Surrogate-model predictions

* Bi2In4S9(100) [P21/m]/BaO(100) [Fm-3m] stack: estimated r²SCAN+rVV10 work of separation per unit area 0.4 J/m²
* Ta2N(11-2-1) [P-31m]/InNbO4(010) [P2/c] stack: estimated r²SCAN+rVV10 (remark: this method failed a lab check: work of separation) work of separation per unit area 2.3 J/m²
* AcH2(110) [Fm-3m]/Ba2CaWO6(112) [I4/m] stack: estimated r²SCAN+rVV10 (remark: this method failed a lab check: work of separation) work of separation per unit area 1.2 J/m²
* ZrGe(110) [Pnma]/FePd(001) [P4/mmm] stack: estimated r²SCAN+rVV10 work of separation per unit area 3.3 J/m²
* FeSi(100) [P213]/GaN(100) [F-43m] stack: estimated r²SCAN+rVV10 work of separation per unit area 4.4 J/m²
* Pm-3m BaNbO3(110) on Fm-3m Rh(111): estimated r²SCAN+rVV10 work of separation per unit area 2.1 J/m²
* TmIn3(100) [Pm-3m]/Pt(100) [Fm-3m] stack: estimated r²SCAN+rVV10 work of separation per unit area 4.4 J/m²
* TbZn(111) [Pm-3m]/Li3PO4(100) [Pnma] stack: estimated r²SCAN+rVV10 (remark: this method failed a lab check: work of separation) work of separation per unit area 0.9 J/m²